Estimates, from a fitted model

For each compound: ML-estimated highest phonon frequency [cm⁻¹]; ML-estimated bulk modulus [gigapascals]; ML-estimated Debye temperature Θ_D [kelvin]; ML-estimated modulus of elasticity [GPa]; ML-estimated shear modulus [gigapascals]
SiNi3Mo3O14 = 1039, 111, 466, 130, 50
O4SbY = 762, 158, 469, 176, 69
HfIrO6Sr2 = 770, 177, 376, 148, 56
GeLa6Ni23 = 277, 128, 312, 140, 51
Ba3CaSe9Ta2 = 280, 46.9, 189, 52, 20
Al3O21P6Sc = 1260, 75, 649, 138, 57
AlBr5N2S2Te = 1082, 11.2, 131, 14.8, 5.8
CdNa4P2 = 338, 26.1, 272, 33.6, 13